Neural-network predictions for possibly hypothetical materials (not simulated directly)

* Ba6Zr2Al12Ir11Pt3 in Pmm2, orthorhombic: ML-r²SCAN predicted band gap 0.00 eV
* Mn2VWO6 in P1, triclinic: ML-r2SCAN+U+rVV10 ΔH_f -2.21 eV/atom